Estimated by a model fitted to DFT

alpha-Al2O3, Sb-for-Al substitution neighboring an Y-for-Al substitution
functional: estimated hybrid DFT (HSE06)
complex binding energy for neutral pair from neutral constituents (energy cost of separating the pair): 0.25 eV

α-quartz SiO2 [P3_221, no. 154], Fe-for-Si substitution neighboring a S-for-O substitution
functional: ML-predicted hybrid DFT (HSE06)
complex binding energy for (Fe_Si–S_O)^+ from Fe_Si^0 + S_O^+ (energy cost of separating the pair): 2.36 eV

alpha-BeO, La-for-Be substitution neighboring a Li-for-Be substitution
functional: ML-predicted hybrid DFT (HSE06)
complex binding energy for EF at the VBM (energy cost of separating the pair): 0.56 eV

wurtzite GaN, Cd-for-Ga substitution neighboring a Hf-for-Ga substitution
functional: ML-estimated hybrid DFT (HSE06)
complex binding energy for neutral pair from neutral constituents (energy cost of separating the pair): 3.29 eV